Estimates, from a fitted model

# ML-estimated bulk modulus B [gigapascals]; ML-estimated linear coefficient of thermal expansion [10⁻⁶/K]; ML-estimated formation enthalpy [eV/atom]; ML-estimated T_m [K]; ML-estimated mean atomic volume [Å³]
intermetallic HfAu2 is 167 10.7 -0.60 2014 18.02
CoH2SeO5 is 47.5 17.2 -1.05 776 10.68
TiTbO is 117 9.7 -2.13 2149 15.71
Sm2CaAl2O7 is 173 9.3 -3.65 2070 11.19
intermetallic Sn3Rh is 102 13.5 -0.36 1136 21.5
intermetallic CrAlCu2 is 116 15.3 -0.11 1314 13.09
CCl10Mg2Na2 is 17.2 30.5 -1.65 558 24.3
Hg3Sb4Te9 is 34.3 18.7 -0.14 723 31.4